# Estimates from a network trained on simulations (not first-principles results)

* β-Ca3Al2N4, beryllium substituting for aluminum (BeAl): ML-r2SCAN with HSE06 band edges (remark: further charges may be stable) acceptor level (0/-1) below E_c 3.1 eV
* monoclinic Be2Ge2AsP3 (#5), vanadium substituting for germanium: ML-r2SCAN with HSE06 band edges (remark: further charges may be stable) acceptor level (0/-1) below E_c 1.0 eV
* monoclinic Sb2SnSiS3Se (#8), vacant tin site (VSn): ML-r2SCAN+rVV10 with HSE06 band edges (remark: further charges may be stable) acceptor level (0/-1) below E_c 1.1 eV
* ScPSe3Te (P-1), F on Se's site: ML-r2SCAN+rVV10 with HSE06 band edges (remark: further charges may be stable) acceptor level (0/-1) below E_c 0.7 eV
* tetragonal Mg2CdZnS4 (#121), nitrogen substituting for sulfur (NS): ML-r2SCAN with HSE06 band edges (remark: further charges may be stable) acceptor level (0/-1) below E_c 2.4 eV
* Ga2Ge2Sb2Se7 (I41/acd), Sb vacancy: ML-DD-RSH-CAM (remark: further charges may be stable) acceptor level (0/-1) below E_c 1.1 eV
* Ag2CdSiTe4 (I-42m), Mn on Si's site: ML-hybrid DFT (HSE06) (remark: further charges may be stable) acceptor level (0/-1) below E_c 0.9 eV
* tetragonal GeSe2 (#142), arsenic substituting for germanium (AsGe): ML-DD-RSH-CAM (remark: further charges may be stable) acceptor level (0/-1) below E_c 1.0 eV